Estimated by a model fitted to DFT

estimated r2SCAN run on 3C-SiC, 0 state of interstitially diffusing Ti finished: long-range migration barrier = 2.27 eV
ML-HSE06 run on α-Al2O3 [R-3c], Mg on Al's site next to Mg on Al's site (remark: shallow levels aren't counted) finished: transition level above valence band (+1/0) = 0.33 eV
ML-predicted r2SCAN run on HfO2 [Pca21], arsenic migration by the vacancy mechanism, polar orthorhombic, on O's site, paired with a vacancy of O, charge +1 finished: migration barrier = 2.04 eV